Surrogate-model predictions

At the ML-predicted r2SCAN+rVV10 level, BaSe(100) covered by Ni(111) (remark: this method failed a lab check: work of separation) shows a separation work of 1.05 J m⁻². According to ML-predicted r2SCAN+rVV10, YH2(110) covered by SrGa4(101) has a separation work of 1.59 J m⁻².